Machine-learning estimates, not calculations

{"compound": "α-quartz SiO2", "system": "Sc atom occupying a Si site beside Hf replacing a Si atom", "method": "ML-predicted HSE06", "neutral complex dissociation energy [eV]": 0.34}
{"compound": "Si2N2O", "space_group": "Cmc21", "system": "complex of one Al atom in place of a host Si atom and an extra Cr atom between lattice sites at nearest-neighbour separation", "method": "ML-predicted HSE06", "energy released by the reaction Al_Si(-1) + Cr_i(+2) → Al_Si–Cr_i(+1) [eV]": 2.15}
{"compound": "polar orthorhombic HfO2", "system": "Mg at a site normally held by Hf in the first coordination shell of a single In atom replacing Hf", "method": "ML-estimated HSE06", "binding energy for E_F pinned at mid-gap [eV]": -0.25}
{"compound": "zinc-blende ZnSe", "system": "nearest-neighbor pair of a V_Se vacancy and S replacing a Se atom", "method": "estimated HSE06", "binding energy associated with S_Se(0) + v_Se(+2) → S_Se–v_Se(+2) [eV]": 0.05}
{"compound": "anatase TiO2", "system": "La_Ti-W_Ti complex", "method": "ML-HSE06", "stabilization energy of the pair in La_Ti(0) + W_Ti(+2) → La_Ti–W_Ti(+2) [eV]": 0.09}
{"compound": "hafnon, HfSiO4", "system": "complex of substitutional zirconium on the silicon sublattice and a Be_i interstitial", "method": "ML-HSE06", "E_B (neutral) [eV]": 0.61}
{"compound": "wurtzite BeO", "space_group": "P63mc", "system": "Li_Be substitutional defect adjacent to an extra Cr atom between lattice sites", "method": "ML-predicted HSE06", "neutral binding energy [eV]": 6.25}
{"compound": "rutile GeO2", "system": "complex of a S_O substitution and a N_i interstitial", "method": "ML-estimated HSE06", "binding energy when E_F lies at the valence band's top [eV]": -0.79}
{"compound": "InGaZnO4", "space_group": "P2/m", "system": "single In vacancy paired with Ti on the Ga sublattice at nearest-neighbour distance, an ordered alloy", "method": "ML-estimated HSE06", "binding energy with the Fermi level at mid-gap [eV]": 1.1}
{"compound": "zinc blende ZnS", "space_group": "F4̄3m", "system": "scandium substituting for zinc neighboring a vanadium interstitial", "method": "estimated HSE06", "binding energy (positive if they attract) (Fermi level at mid-gap) [eV]": -0.15}
{"compound": "zinc-blende GaAs", "space_group": "F-43m", "system": "Si on Ga's site next to interstitial vanadium (V, which isn't a vacancy)", "method": "ML-estimated HSE06", "binding energy E_b for Si_Ga• + vanadium_i• ⇌ (Si_Ga–vanadium_i)•• (> 0 is attractive) [eV]": -0.21}
{"compound": "cubic BAs", "system": "K_i-Li_i complex", "method": "ML-estimated HSE06", "binding energy with the Fermi level at the conduction band's bottom [eV]": 0.15}
{"compound": "wurtzite ZnO", "system": "F_O-Zn_i pair", "method": "ML-estimated HSE06", "energy released by the reaction F_O(+1) + Zn_i(+2) + 2 e⁻ → F_O–Zn_i(+1) [eV]": -0.36}
{"compound": "Si-I", "system": "Na interstitial beside a vacant Si site", "method": "estimated HSE06", "complex binding energy, v_Si(-2) + Na_i(+1) → v_Si–Na_i(-1) [eV]": 1.32}
{"compound": "hexagonal La2O3", "system": "Al on the La sublattice in the first coordination shell of Cd on the La sublattice", "method": "estimated HSE06", "charge-neutral pair binding energy [eV]": 0.34}
{"compound": "HfZrO4", "space_group": "Pc", "system": "Be_Zr-Zr_O pair, an ordered alloy", "method": "ML-estimated HSE06", "binding energy (attraction positive) for Be_Zr(-2) + Zr_O(0) → Be_Zr–Zr_O(-2) [eV]": 1.82}
{"compound": "wurtzite AlN", "space_group": "P63mc", "system": "Ga_N-Zn_Al complex", "method": "surrogate HSE06", "Fermi-level-dependent binding energy at the conduction band's bottom [eV]": -0.92}
{"compound": "α-Al2O3", "space_group": "R-3c", "system": "nearest-neighbour configuration of Ag at a site normally held by Al and La occupying one Al site", "method": "ML-estimated HSE06", "energy lowering upon pairing, Ag_Al(-2) + La_Al(0) → Ag_Al–La_Al(-2) [eV]": 0.29}
{"compound": "cubic BN", "system": "extra N atom between lattice sites and substitutional Zr on the B site on neighbouring sites", "method": "ML-estimated HSE06", "binding energy (positive if they attract) (Zr_B(+1) + N_i(0) → Zr_B–N_i(+1)) [eV]": 0.96}
{"compound": "alpha-SnO", "space_group": "P4/nmm", "system": "nearest-neighbour pair of Fe occupying one Sn site and Zn occupying one Sn site", "method": "ML-predicted HSE06", "E_B (neutral) [eV]": 0.43}
{"compound": "β-Si3N4", "system": "nearest-neighbor pair of Sr on the Si site and Sn substituting for Si", "method": "ML-predicted HSE06", "binding energy in the neutral charge state [eV]": 0.4}
{"compound": "wurtzite GaN", "system": "extra K atom between lattice sites with Be at an interstitial site as its nearest neighbour", "method": "estimated HSE06", "energy lowering upon pairing, Be_i(+2) + K_i(+1) → Be_i–K_i(+3) [eV]": -0.72}
{"compound": "MgO", "space_group": "Fm-3m", "system": "substitutional S on the O site in the first coordination shell of Zr substituting for Mg", "method": "ML-estimated HSE06", "energy gain upon S_O(0) + Zr_Mg(+1) → S_O–Zr_Mg(+1) [eV]": 0.23}
{"compound": "SiGe, ordered as zinc blende (the real alloy is random)", "system": "Bi_Ge substitution next to Ga in place of one Ge atom", "method": "ML-estimated HSE06", "charge-neutral pair binding energy [eV]": 1.42}